A fitted model's guesses for materials that may not exist.

ML-r²SCAN+SOC run on Sr3Se2S (space group Immm) finished: valence-band spin-splitting coefficient α = 0.0000 eV Å
ML-r²SCAN+SOC run on orthorhombic Rb2TlBr3 (space group Immm) finished: valence-band spin-splitting coefficient α = 0.0000 eV Å
ML-r²SCAN+SOC run on monoclinic Bi2Al4S9 (space group P21/m) finished: valence-band spin-splitting coefficient α = 0.0000 eV Å
ML-r²SCAN+SOC run on NaMgPO4 (space group P21/c) finished: valence-band spin-splitting coefficient α = 0.0000 eV Å
ML-r²SCAN+SOC run on triclinic Ba4Na2YSbSe10 (space group P-1) finished: valence-band spin-splitting coefficient α = 0.0000 eV Å
ML-r²SCAN+SOC run on monoclinic K6Ti2O7 (space group P21/c) finished: valence-band spin-splitting coefficient α = 0.0000 eV Å
ML-r²SCAN+SOC run on trigonal Cs2LiInBr6 (space group P-3m1) finished: valence-band spin-splitting coefficient α = 0.0000 eV Å
ML-r²SCAN+SOC run on orthorhombic Ba2AsO3N (space group Pnma) finished: valence-band spin-splitting coefficient α = 0.0000 eV Å
ML-r²SCAN+SOC run on cubic KLiO (space group I-43m) finished: valence-band spin-splitting coefficient α = 0.0000 eV Å
ML-r²SCAN+SOC run on triclinic Ba2CrN3 (space group P-1) finished: valence-band spin-splitting coefficient α = 0.0000 eV Å
ML-r²SCAN+SOC run on triclinic BaSr4CaZrO8 (space group P1) finished: valence-band spin-splitting coefficient α = 0.0653 eV Å
ML-r²SCAN+SOC run on monoclinic CsLiHfS3 (space group P21/m) finished: valence-band spin-splitting coefficient α = 0.0000 eV Å
ML-r²SCAN+SOC run on Be6H22Cl4N2Cd (space group P-1) finished: valence-band spin-splitting coefficient α = 0.0000 eV Å
ML-r²SCAN+SOC run on orthorhombic La2BiAs4O9F3 (space group Pmc21) finished: valence-band spin-splitting coefficient α = 0.0727 eV Å
ML-r²SCAN+SOC run on trigonal Rb2LiRhH6 (space group P-3m1) finished: valence-band spin-splitting coefficient α = 0.0000 eV Å
ML-r²SCAN+SOC run on rhombohedral C6H14Cl6N2Pt (space group R-3m) finished: valence-band spin-splitting coefficient α = 0.0000 eV Å
ML-r²SCAN+SOC run on triclinic Li2CdW2O8 (space group P-1) finished: valence-band spin-splitting coefficient α = 0.0000 eV Å
ML-r²SCAN+SOC run on monoclinic SrLiScSe3 (space group C2/m) finished: valence-band spin-splitting coefficient α = 0.0000 eV Å
ML-r²SCAN+SOC run on La3As2O7Br (space group P42/mnm) finished: valence-band spin-splitting coefficient α = 0.0000 eV Å
ML-r²SCAN+SOC run on orthorhombic Rb2SiO4 (space group Pnma) finished: valence-band spin-splitting coefficient α = 0.0000 eV Å
ML-r²SCAN+SOC run on monoclinic BaZn3Ge6O16 (space group P21/c) finished: valence-band spin-splitting coefficient α = 0.0000 eV Å
ML-r²SCAN+SOC run on trigonal BaLi3Hf3Ag3F20 (space group P3m1) finished: valence-band spin-splitting coefficient α = 0.0833 eV Å
ML-r²SCAN+SOC run on rhombohedral K4PbCl6 (space group R-3c) finished: valence-band spin-splitting coefficient α = 0.0000 eV Å
ML-r²SCAN+SOC run on triclinic Ba3NdMg2TaV2O14 (space group P-1) finished: valence-band spin-splitting coefficient α = 0.0000 eV Å